formula & symmetry & functional & remark & result \\
\hline
Zr2Sb2TeSe & Imm2 & ML-r2SCAN & - & R(450 nm) 44 % \\
tetragonal Ta2B(001)/scheelite-type SrZnF4(001) Schottky contact & - & ML-r²SCAN+rVV10 with HSE06 band edges & this method failed a lab check & EF − Ev at the interface 6.2 eV \\
ScTiNi2Cu2Al2 & P6_3mc & ML-r2SCAN & - & width of the hyperbolic frequency range 0.00 eV \\
Rb5Lu3Tl2S10 & R3m & ML-HSE06 & - & sub-gap reflectivity R 0.14 \\
RbSnPaO5 & C2/c & ML-r2SCAN & - & energy separation between the two highest valence bands 0.20 eV \\
Sc3Ni3B4Ru8 & Cmmm & ML-r2SCAN & probably metallic, and in good metals electrons carry most of the heat & minimal lattice thermal conductivity (k_min) 1.4 W/m-K \\
SrCa2Ge2Si2 & Cm & ML-r²SCAN+rVV10 & - & imaginary part of the interband dielectric function at 1.25 eV 12 \\
La2Co2Ir & Pbam & ML-r2SCAN & - & ρ × λ (worst axis) 55 ×10⁻¹⁶ Ω m² \\
film of cubic BaS(100) on tetragonal RbN3(001) & - & ML-r²SCAN+rVV10 & - & minimum distance across the interface d_min 2.9 angstrom \\
Sr2Cu2GaS5 & C2/m & ML-r2SCAN & - & product of electrical resistivity ρ and carrier mean free path λ 52 ×10⁻¹⁶ Ω m² \\
C22H24Au2O6 & P-1 & ML-r2SCAN & - & non-SOC r2SCAN band gap 2.7 eV \\
Mn2FeNbO6 & R3 & ML-r²SCAN+U & - & vib. free energy (1000 K) -226 meV atom⁻¹ \\
Ba5La5Mg2Pt12 & Immm & ML-r2SCAN & - & SOC-corrected cohesive energy 4.9 eV atom⁻¹ \\
RuPtO4 & Cmmm & ML-r2SCAN & - & maximum plasma frequency 1.4 eV \\
Sr2Ca3Mn2 & Cmmm & ML-r2SCAN & - & imaginary part of the interband dielectric function at 3 eV 3.6 \\
YbCu2Al3 & P6/mmm & ML-r2SCAN & - & volume 16 Å³/atom \\